Estimated by a model fitted to DFT

Crystal	Space group	Case	Method	Remark	Result
LiTaO<sub>3</sub> (lithium metatantalate)	R3c	vacancy-assisted diffusion of substitutional Br on O sites, rhombohedral, q=+1	surrogate DFT-r2SCAN	-	migration barrier 3.2 eV
GaAs (gallium monoarsenide)	-	O–Na defect pair (O<sub>As</sub>–Na<sub>i</sub>)	ML-estimated DFT-HSE06	-	E<sub>b</sub> (neutral pair from neutral constituents, energy cost of separating the pair) 1.31 eV
α-aluminum(III) oxide	-	Sr–vacancy defect pair (SrAl–VAl)	ML-DFT-HSE06	-	E<sub>b</sub> ((Sr<sub>Al</sub>-V<sub>Al</sub>)<sup>3-</sup> formed from Sr<sub>Al</sub><sup>-</sup> + V<sub>Al</sub><sup>2-</sup>, energy cost of separating the pair) 0.51 eV
monoclinic hafnium(IV) oxide	-	Mn–S defect pair (MnHf–SO)	ML-predicted DFT-HSE06	shallow levels aren't counted	E(-/+) - E<sub>VBM</sub> 2.43 eV
alpha-quartz silicon(IV) oxide	P3<sub>2</sub>21	C–Sr defect pair (CSi–SrSi)	estimated DFT-HSE06	shallow levels aren't counted	E(2-/-) - E<sub>VBM</sub> 3.57 eV
SiC (carborundum)	P6<sub>3</sub>mc	vacancy-assisted diffusion of substitutional Ni on C sites, 4H, q=+2	estimated DFT-r2SCAN	-	migration barrier 5 eV
cubic yttrium sesquioxide	Ia-3	Cd–Y defect pair (Cd<sub>Y</sub>–Y<sub>i</sub>)	ML-predicted DFT-HSE06	shallow levels aren't counted	E(0/2+) - E<sub>VBM</sub> 4.24 eV
TiO<sub>2</sub> (titanium(IV) oxide)	I4<sub>1</sub>/amd	Mo hopping between interstitial positions, anatase, q=+6	estimated DFT-HSE06	-	migration barrier 2.1 eV
Si (elemental silicon)	-	Mg–vacancy pair (MgSi–VSi)	estimated DFT-HSE06	-	E<sub>b</sub> ((Mg<sub>Si</sub>-V<sub>Si</sub>)<sup>2-</sup> formed from Mg<sub>Si</sub><sup>2-</sup> + V<sub>Si</sub><sup>0</sup>, energy cost of separating the pair) 2.14 eV
ZrO<sub>2</sub> (zirconium(IV) oxide)	P4<sub>2</sub>/nmc	vacancy-assisted diffusion of substitutional Cd on Zr sites, tetragonal, q=-6	ML-estimated DFT-HSE06	-	migration barrier 2.63 eV
AlN (aluminium nitride)	-	Al–N defect pair (Al<sub>N</sub>–N<sub>i</sub>)	estimated DFT-HSE06	shallow levels aren't counted	E(2+/3+) - E<sub>VBM</sub> 2.3 eV
HfZrO4	Pc	C on Hf's site next to P on O's site, an ordered alloy	estimated DFT-HSE06	-	E<sub>b</sub> ((C<sub>Hf</sub>-P<sub>O</sub>)<sup>-</sup> formed from C<sub>Hf</sub><sup>0</sup> + P<sub>O</sub><sup>-</sup>, energy cost of separating the pair) 2.39 eV
GaN	P63mc	S migration by the interstitial mechanism, wurtzite, charge -2	ML-DFT-r2SCAN	-	migration barrier 1.5 eV
Sc<sub>2</sub>O<sub>3</sub> (scandium sesquioxide)	Ia-3	B hopping between interstitial positions, bixbyite, q=+1	ML-estimated DFT-r2SCAN	-	migration barrier 1.84 eV
C (carbon)	Fd-3m	Se–C defect pair (Se<sub>C</sub>–C<sub>i</sub>)	ML-DFT-HSE06	-	E<sub>b</sub> ((Se<sub>C</sub>-C<sub>i</sub>)<sup>0</sup> formed from Se<sub>C</sub><sup>0</sup> + C<sub>i</sub><sup>0</sup>, energy cost of separating the pair) 5.14 eV
β-gallium sesquioxide	C2/m	Ta–Zr defect pair (TaGa–ZrGa)	ML-estimated DFT-HSE06	shallow levels aren't counted	E(2+/3+) - E<sub>VBM</sub> 2.97 eV
ZnO (zinc monoxide)	-	Sc–vacancy defect pair (ScZn–VO)	ML-predicted DFT-HSE06	-	E<sub>b</sub> (E<sub>F</sub> at the CBM, energy cost of separating the pair) -0.37 eV
diamond-cubic Ge	Fd-3m	Be on Ge's site next to Zn on Ge's site	ML-predicted DFT-HSE06	-	E<sub>b</sub> ((Be<sub>Ge</sub>-Zn<sub>Ge</sub>)<sup>-</sup> formed from Be<sub>Ge</sub><sup>2-</sup> + Zn<sub>Ge</sub><sup>2-</sup> + 3 h⁺, energy cost of separating the pair) -0.29 eV
hexagonal lanthanum sesquioxide	P-3m1	Cu–O defect pair (Cu<sub>i</sub>–O<sub>i</sub>)	estimated DFT-HSE06	shallow levels aren't counted	E(0/2+) - E<sub>VBM</sub> 1.88 eV